The numbers that follow are not calculations or measurements: all are machine-learned estimates of what the specified method would give. Some random noise has been added.

For the Co interstitial at the interface between amorphous Al2Ti2O7 and Si(001) (remark: an idealized interface; a learned potential made the glass), the ML-estimated r2SCAN interfacial dopant segregation energy is about 0.1 eV.
For a system consisting of the 1NN complex of Be substituting for Ga with the Au_i defect in In0.5Ga0.5As, with In and Ga in alternate (001) planes (the real alloy is mostly random), the ML-estimated HSE06 binding energy (neutral pair relative to its separate neutral parts, positive if bound) is 1.0 eV.
The ML-estimated r2SCAN+rVV10 result for the interfacial work of separation (both surfaces relaxed, impurity retained by the one that binds it more strongly) of the Li(110)/AlN(11-20) (wurtzite structure) interface after the addition of F at an areal density of 5.6 nm^-2 (remark: this method failed its lab check) is 1.93 J/m2.
What does ML-estimated r2SCAN give for the bulk-to-interface segregation energy of an extra Au atom between lattice sites at the buried interface of CuTe-covered Si(001) (remark: an idealized interface)? -2.2 eV.
The defect-defect binding energy for the 1NN complex of the Cl_i defect with In substituting for Ge in Ge (Fd-3m) (remark: all defects neutral), according to ML-estimated HSE06, is about 0.95 eV.
We report the ML-estimated HSE06 association energy (energy released on pairing, with all species neutral) for Mg occupying one Al site and the Au_Al substitutional defect in adjacent positions in the AlAs (F-43m) lattice as about 0.70 eV.
Entry for a substitutional In atom sitting between the Zr3Au (relaxed from COD 1510331) film and the Si(110) surface (remark: an idealized interface): ML-estimated r2SCAN segregation energy (minimum dopant energy over interface sites minus its energy within the semiconductor) = -1.8 eV.
For a system consisting of Ta on the Ti sublattice and the O monovacancy in adjacent positions in the rutile TiO2 lattice, the ML-estimated HSE06 complex binding energy (sum of the two neutral formation energies minus that of the neutral pair) is -0.66 eV.
Here the pairwise binding energy for a defect pair in cubic BN with Au at a site normally held by B next to substitutional Ti on the B site (remark: all defects neutral) is given by ML-estimated HSE06 as about 4.3 eV.
Based on ML-estimated r2SCAN+rVV10, the relaxed separation energy per unit area for Cr(110) on sinoite-type Si2N2O(010) with 4.7 N atoms per square nanometre where the two meet (remark: this method failed its lab check) is estimated at 2.52 J/m2.
